Estimates for ideal, clean interfaces

According to surrogate r2SCAN+rVV10, Cr(110) on MgB2(10−11) (aluminium diboride structure) (remark: this method has passed no lab check, and failed one on pairs that react) has an ideal work of separation (W_sep) of 4.04 J/m².

According to surrogate r2SCAN+rVV10, Ga (010) in contact with TaSi2 (11−21) (remark: this method has passed no lab check, and failed one on pairs that react) has an ideal work of separation (W_sep) of 2.2 J/m².

At the surrogate r2SCAN+rVV10 level, F-43m GaP(110) on Cmcm DyCl3(010) shows a separation work of 0.21 J/m².

According to surrogate r2SCAN+rVV10, LaRh (111)/Rh (100) has a separation work of 3.67 J/m².

At the surrogate r2SCAN+rVV10 level, NdB6 (111)/TmAu (110) shows a separation work of 2.18 J/m².

At the surrogate r2SCAN+rVV10 level, Ge (110)/Ba3V2O8 (0001) shows a separation work of 0.29 J/m².

At the surrogate r2SCAN+rVV10 level, Pd (110)/SrAu2O4 (110) (remark: this method failed a lab check: work of separation) shows a separation work of 2.53 J/m².

According to surrogate r2SCAN+rVV10, Pd (110)/CsICl2 (01-12) (remark: this method failed a lab check: work of separation) has a separation work of 1.23 J/m².

According to surrogate r2SCAN+rVV10, RbCl (100)/NaI (100) has a separation work of 0.32 J/m².

According to surrogate r2SCAN+rVV10, Na2Se (110)/cubic LaAlO3 (110) has a separation work of 0.66 J/m².

According to surrogate r2SCAN+rVV10, La(001) on B-ended ZrB2(0001) (aluminium diboride structure) (remark: this method has passed no lab check, and failed one on pairs that react) has an ideal work of separation (W_sep) of 4.49 J/m².

At the surrogate r2SCAN+rVV10 level, TaP (101)/Ni3Si (110) shows a separation work of 4.3 J/m².

At the surrogate r2SCAN+rVV10 level, Rb2CaH4 (001)/cubic CdSe (100) shows a separation work of 0.56 J/m².

At the surrogate r2SCAN+rVV10 level, CoPt (001)/SrPd2 (100) shows a separation work of 2.8 J/m².

According to surrogate r2SCAN+rVV10, CuAu (101) in contact with YSi (010) (remark: this method has passed no lab check, and failed one on pairs that react) has an ideal work of separation (W_sep) of 2.31 J/m².

According to surrogate r2SCAN+rVV10, LiGa (100)/CaBr2 (010) (remark: this method failed a lab check: work of separation) has a separation work of 0.37 J/m².

According to surrogate r2SCAN+rVV10, TiRe (110)/MnO2 (110) (remark: this method failed a lab check: work of separation) has a separation work of 3.85 J/m².

At the surrogate r2SCAN+rVV10 level, wurtzite CuI (11-20)/CuGaSe2 (101) shows a separation work of 0.36 J/m².

According to surrogate r2SCAN+rVV10, Co2MnGe (111)/hexagonal C (0001) has a separation work of 0.75 J/m².

According to surrogate r2SCAN+rVV10, AuSn (0001)/Mg (10-11) has a separation work of 2.36 J/m².

At the surrogate r2SCAN+rVV10 level, VB (111)/AgScSe2 (0001) (remark: this method failed a lab check: work of separation) shows a separation work of 1.37 J/m².

According to surrogate r2SCAN+rVV10, t-HfO2 (001)/Ag3PSe4 (110) has a separation work of 0.35 J/m².

At the surrogate r2SCAN+rVV10 level, C2/m TiO(20-1) on Cmce Ba2PdF6(100) (remark: this method failed a lab check: work of separation) shows a separation work of 1.55 J/m².

According to surrogate r2SCAN+rVV10, Ca4As2O (001)/AlP (110) has a separation work of 0.73 J/m².